formula; space group; method; remark; result
Os on amorphous ZrO2 with 2 O/nm² between them; -; ML-r²SCAN; "a learned potential made the glass; this method failed a lab check"; metal gate effective work function 4.67 eV
ZnK2P2O7; P42/mnm, no. 136; ML-r²SCAN+U; -; B0 54 GPa
Rb2AsTe2; C2/m, no. 12; ML-r²SCAN and r²SCAN+rVV10; -; high-frequency dielectric constant 5.63
ZnSr2F6; Immm, no. 71; ML-r²SCAN; -; high-frequency dielectric constant 2.21